Surrogate-model predictions

We ran ML-predicted r²SCAN+rVV10 on a film of NiAl(111) on TmTl(111) and found that its work of interfacial separation is 2.89 J m-2.
We ran ML-predicted r²SCAN+rVV10 on a film of ZrMo₂(111) on La₄Ti₃O₁₂(0001) (remark: this method failed a lab check: work of separation) and found that its work of interfacial separation is 2.52 J m-2.
When a film of ScSe(100) on Si(100) is calculated with ML-predicted r²SCAN+rVV10 (remark: this method failed a lab check: work of separation), the work of interfacial separation is 2.08 J m-2.
When a film of ScB₁₂(110) on polar orthorhombic ZrO₂(100) is calculated with ML-predicted r²SCAN+rVV10 (remark: this method failed a lab check: work of separation), the work of interfacial separation is 2.56 J m-2.
We ran ML-predicted r²SCAN+rVV10 on Fd-3m LaPt2(110) on P63mc MoN(10-11) and found that its work of interfacial separation is 2.95 J m-2.
When a film of YbIn(100) on CoSi(110) is calculated with ML-predicted r²SCAN+rVV10, the work of interfacial separation is 2.67 J m-2.
When a film of MoB(001) on Gd₂Ti₂O₇(100) is calculated with ML-predicted r²SCAN+rVV10 (remark: this method failed a lab check: work of separation), the work of interfacial separation is 1.44 J m-2.
We ran ML-predicted r²SCAN+rVV10 on a film of Cu(110) on CaO₂(001) (remark: this method failed a lab check: work of separation) and found that its work of interfacial separation is 2.51 J m-2.
When P6/mmm LaGa2(0001) on P63/mmc Ti2InN(0001) is calculated with ML-predicted r²SCAN+rVV10, the work of interfacial separation is 3.91 J m-2.
When a film of TiAlN₂(001) [rock salt (100)] on VB(010) is calculated with ML-predicted r²SCAN+rVV10, the work of interfacial separation is 6.55 J m-2.
We ran ML-predicted r²SCAN+rVV10 on Fm-3m CoSi2(111) on P-3m1 MgCl2(0001) (remark: this method failed a lab check: work of separation) and found that its work of interfacial separation is 0.29 J m-2.
When Fm-3m YP(100) on R-3m SrCN2(01-12) is calculated with ML-predicted r²SCAN+rVV10 (remark: this method failed a lab check: work of separation), the work of interfacial separation is 0.98 J m-2.
When Fm-3m SrSe(100) on Fm-3m NaBr(100) is calculated with ML-predicted r²SCAN+rVV10, the work of interfacial separation is 0.25 J m-2.
When Pnma Ru4Si3(001) on R-3c LaCuO3(11-20) is calculated with ML-predicted r²SCAN+rVV10, the work of interfacial separation is 3.6 J m-2.
When a film of ZrIr₃(100) on RbF(100) is calculated with ML-predicted r²SCAN+rVV10 (remark: this method failed a lab check: work of separation), the work of interfacial separation is 1.08 J m-2.
We ran ML-predicted r²SCAN+rVV10 on Zr(0001) on TaN(110) (rock salt structure) (remark: this method has passed no lab check, and failed one on pairs that react) and found that its work of separation (WoS) is 4.33 J m-2.